Surrogate-model predictions

formula & space group & case & theory & remark & result \\
\hline
hexagonal BN & - & nearest-neighbor pair of a K_B substitution and an Al atom occupying a B site & ML-predicted HSE06 & - & binding energy, neutral complex from neutral partners 1.33 eV \\
fluorite CeO2 & - & Cu_i interstitial beside a Ce vacancy & ML-predicted HSE06 & shallow levels aren't counted & energy of the -1/-2 transition above the valence band top 1.49 eV \\
zinc-blende GaSb & - & mobile interstitial Ti, q = +1 & ML-r2SCAN & - & migration enthalpy 1.33 eV \\
monoclinic HfO2 & - & P substituting for Hf directly beside Mg at a site normally held by Hf & ML-HSE06 & shallow levels aren't counted & charge transition level (+1/-1) below the conduction band minimum 4.36 eV \\
A-type La2O3 & - & one Cr atom in an interstitial position adjacent to Al substituting for La & ML-predicted HSE06 & - & binding energy (attraction positive) for Al_La(-1) + Cr_i(-1) → Al_La–Cr_i(-2) 0.77 eV \\
rock-salt MgO & - & Te_O–V_O complex with charge +2 & surrogate r2SCAN & - & kinetic barrier to long-range diffusion 3.28 eV \\
InP & F-43m & Nb migration by the interstitial mechanism, zinc-blende, charge +3 & ML-estimated r2SCAN & - & migration enthalpy 1.57 eV \\
4H-SiC & - & complex of Ag substituting for C and Mg on the Si site & ML-predicted HSE06 & - & neutral binding energy 2.99 eV \\
w-AlN & - & interstitial Cl next to interstitial N & ML-predicted HSE06 & - & neutral complex dissociation energy 2.56 eV \\
ZrSiO4 & I41/amd & O monovacancy as a nearest neighbour of Nb on the Zr sublattice & ML-predicted HSE06 & shallow levels aren't counted & (0/-1) level measured from the valence band maximum 5.27 eV \\
β-Si3N4 & - & Hf_Si-V_N pair & ML-predicted HSE06 & - & pair binding energy (Hf_Si(0) + v_N(-1) → Hf_Si–v_N(-1)) 2.04 eV \\
silicon & - & first-neighbour pair formed by an interstitial Fe atom and an extra Co atom between lattice sites & ML-predicted HSE06 & - & fixed-charge binding energy (q = +2) -0.18 eV \\
α-Al2O3 & - & single Li atom replacing Al in the first coordination shell of one Mg atom in place of a host Al atom & estimated HSE06 & - & reaction energy gain for Li_Al(-1) + Mg_Al(-1) → Li_Al–Mg_Al(-2) -0.13 eV \\
BAs & - & Mn interstitial, q = 0, zinc-blende & ML-predicted HSE06 & - & migration energy 1.8 eV \\
wurtzite GaN & P6$_{3}$mc, hexagonal & interstitial vanadium atom paired with an interstitial H atom & ML-predicted DFT-HSE06 & - & binding energy of the complex (H$_{\mathrm{i}}$′ + vanadium$_{\mathrm{i}}^{•}$ ⇌ (H$_{\mathrm{i}}$–vanadium$_{\mathrm{i}}$)$^{×}$, isolated defects minus complex) 1.6 eV \\
α-quartz SiO2 & - & one O atom in an interstitial position and F at a site normally held by O on neighbouring sites & estimated HSE06 & - & pair binding energy (F_O(+1) + O_i(-1) → F_O–O_i(0)) 3.35 eV \\
zinc-blende AlAs & F-43m & Mg_Al substitutional defect in the first coordination shell of the H_i defect & ML-HSE06 & - & binding energy (positive if they attract) (between neutral defects) 2.35 eV \\
bixbyite In2O3 & Ia-3 & complex of P in place of one O atom and W substituting for In & ML-predicted HSE06 & - & equilibrium binding energy at the conduction band's bottom 1.93 eV \\
zinc-blende SiGe & - & Sn at a site normally held by Si next to the Pt-on-Ge substitution, an ordered alloy & surrogate HSE06 & - & binding energy for Pt_Ge(+1) + Sn_Si(0) → Pt_Ge–Sn_Si(+1) 0.28 eV \\
hafnon (HfSiO4) & - & interstitial N as a nearest neighbour of Mn occupying one Si site & surrogate HSE06 & - & binding energy (positive if they attract) (Mn_Si(+1) + N_i(+2) → Mn_Si–N_i(+3)) -0.11 eV \\
2H-MoS2 & P63/mmc & Mg on Mo's site next to P on Mo's site & ML-estimated HSE06 & - & binding energy (positive if they attract) (between neutral defects) 0.86 eV \\
Si2N2O & Cmc21 & Sn in place of one Si atom next to a Li_i interstitial & ML-estimated HSE06 & - & binding energy evaluated at the conduction band's bottom -0.04 eV \\
tetragonal SrTiO3 & - & complex of substitutional iron on the titanium sublattice and iron in place of one titanium atom & ML-estimated HSE06 & - & binding energy with the Fermi level at the conduction band's bottom -0.29 eV \\
monoclinic ZrO2 & - & complex of substitutional Sc on the Zr sublattice and Si substituting for O & ML-estimated HSE06 & shallow levels aren't counted & ε(+1/-1) above the valence band maximum 3.26 eV \\